ML estimates

When HfPaS6 (No. 14) is calculated with ML-r2SCAN with spin–orbit coupling, the energy separation of the spin-split conduction bands is 0.0 meV.

When ordered Hf0.5Ti0.5Si (No. 11) is calculated with ML-r2SCAN, the CIELAB lightness is 75.2.

We ran ML-r2SCAN+rVV10 on a film of Ba2PCl (0001) on SrMg2Sb2 (10-11) and found that its minimum interfacial distance is 2.41 Å.

When Mg16Co15Ge16Se (No. 121) is calculated with ML-r2SCAN, the V/N is 15.7 A^3/atom.

When Mn5AgAs2 (No. 129) is calculated with ML-r2SCAN+rVV10, the interband contribution to ε_2 at 5 eV is 8.5.

When La6EuMg8Ni8Pb (Pmmm) is calculated with ML-r2SCAN, the figure of merit ρλ along the optimal transport axis is 19.6 ×10⁻¹⁶ Ω m².

When Li2MgSiSe4 (No. 2) is calculated with ML-r2SCAN shifted to the HSE06 gap, the ideal solar cell efficiency η (thickness L = 0.5 μm, direct absorption) is 0.3 %.

When ZrCrTe3O14 (No. 4) is calculated with ML-HSE06, the electronic polarizability α_e is 29.7 Å³ per formula unit.